At the ML-DFT-r2SCAN level, Au2Ga3Y3 (space group No. 189) shows a formation energy from the elements of -0.76 eV per atom.
At the ML-DFT-PBEsol level, Ca2Ge6Sr (space group No. 191) shows a K0 of 50.8 GPa.
At the ML-r2SCAN+rVV10 level, CuHg2Se3(1 0 3) (space group No. 71) shows a vacuum work function of 5.27 eV.
At the ML-DFT-r2SCAN level, La4O2Si(0001) (space group No. 166) shows an E_surf of 0.63 J m-2.
According to ML-r2SCAN+rVV10 with HSE06 band edges, the graphite/ML GaS contact (remark: this method failed a lab check) has a Schottky barrier height for electrons of 0.99 eV.
According to ML-DFT-HSE06, BiInSr (space group No. 129) has an estimated bandgap energy of 0.00 eV.
According to ML-r2SCAN+rVV10, C7H6Se2O3 (space group P21/c) has a mh of 3.6 m_e.
According to ML-r2SCAN+rVV10, non-crystalline In13Ge28Si23Se36 (at.%) (remark: a learned potential made the glass) has a mass density ρm of 4.62 g/cm3.
At the ML-DFT-r2SCAN level, a dilute Zn impurity in fcc Cu shows an E_sol relative to the pure solute element of -0.26 eV.
At the ML-DFT-HSE06 level, CsCaSiTe3 (space group P-31m) shows an estimated bandgap energy of 2.45 eV.
At the ML-DFT-r2SCAN level, LuO4Pa (space group No. 31) shows an electron effective mass m* of 7.5 m_e.
According to ML-r2SCAN+rVV10 with HSE06 band edges, a film of cubic CoSi2(110) on cubic In2O3(110) (remark: this method failed a lab check) has a Schottky barrier height for electrons of -0.37 eV.
According to ML-r2SCAN+rVV10, non-crystalline ZrO2–Ta2O5–GeO2–TeO2 (46.8 mol% ZrO2, 17 mol% Ta2O5, 22.2 mol% GeO2, 14 mol% TeO2) (remark: a learned potential made the glass) has a mass density ρm of 5.91 g/cm3.
According to ML-DFT-r2SCAN, Cu5Pd7Y(0 1 0) (space group No. 44) has a ΔE_ads(H2O) at the r²SCAN level of -0.81 eV.
At the ML-r2SCAN+rVV10 level, tetragonal MnIr(112) on top of ferroelectric orthorhombic HfO2(110) (remark: this method failed a lab check) shows an interfacial work of separation of 2.36 J m-2.
At the ML-r2SCAN+rVV10 with HSE06 band edges level, the NiSi2(110)/ML BiOI contact (remark: this method failed a lab check) shows a Schottky barrier height for electrons of -0.22 eV.
At the ML-r2SCAN+rVV10 level, Al2Au3Br11CdRb6 (space group No. 63) shows a mh of 2.10 m_e.
According to ML-DFT-r2SCAN, LaSi2(10-11) (space group No. 166) has a vacuum work function of 3.29 eV.
According to ML-r2SCAN+rVV10 with HSE06 band edges, I4/mmm Na2HgO2(001) on I41/a CaWO4(001) has a barrier height for holes going from the film to the substrate of 2.60 eV.
According to ML-r2SCAN+U, a neutral v_Ni center in Nb3NiO11Ti2 (space group No. 166) (Ni-rich) has a ΔEf of 0.04 eV.
According to ML-DFT-r2SCAN, CaMnP2W (space group No. 119) has a modulus of elasticity in shear of 38.1 GPa.
At the ML-r2SCAN+rVV10 with HSE06 band edges level, Mg(0001) on AlPO4(10−12) (berlinite structure) shows a Schottky barrier height for electrons of 2.00 eV.
At the ML-r2SCAN+rVV10 level, non-crystalline SiO2-HfO2 (molar ratio 81:19) (remark: a learned potential made the glass) shows a formation energy of -3.08 eV per atom.
At the ML-DFT-r2SCAN level, the (0001) surface of Ta4TcN3 (space group P-6m2) shows an E_surf of 2.39 J m-2.